These notes report only estimates from a machine-learned model of what the named methods would give, not calculations or measurements. Some random noise has been added.

When InP with the Zn-on-In substitution sitting right next to Ba on the In sublattice is treated with estimated HSE06, the binding energy (neutral pair relative to its separate neutral parts, positive if bound) is 0.61 eV.
Based on estimated HSE06, the binding energy (separated minus paired, all defects neutral) for a pair of adjacent defects in SiGe (F-43m) comprising interstitial Li and Sn occupying one Ge site is estimated at about 0.54 eV.
Method: estimated HSE06; property: neutral-state binding energy; structure: an added Au atom on top of the layer and substitutional Pt on the W site on neighbouring sites in monolayer WSe2; value: 1.7 eV.
If you need the work of separation after relaxation for the Al(111)/B-ended AlB2(0001) (aluminium diboride structure) stack with 4.3 atoms of B per square nanometre between the layers (remark: this method has passed no lab check, and failed one on pairs that react), estimated r2SCAN+rVV10 gives about 2.33 J/m².
The short answer is that the estimated r2SCAN relaxed adhesion energy (work per area to split the interface, minimized over which surface keeps the impurity) for the interface between Ag(111) and Si2N2O(010) (sinoite structure) containing O at 0.92 monolayer coverage (remark: not checked against measurements) is 1.83 J/m2.
The estimated HSE06 number for the binding energy (energy released when two neutral defects form a neutral pair) of Ga2O3 with the Na interstitial sitting right next to Cr at an interstitial site is 0.5 eV.
For a system consisting of an overlayer of W(110) on anti-CdI2-type Ta2C(01-11) with O at 8.0 atoms per nm² at the buried interface (remark: not checked against measurements), the estimated r2SCAN relaxed work of separation is 2.1 J/m2.
Property: pair dissociation energy (energy needed to split the neutral pair into isolated neutral defects); system: a single C interstitial taken up by the O monovacancy in bixbyite Y2O3; estimated HSE06 value: 4.8 eV.
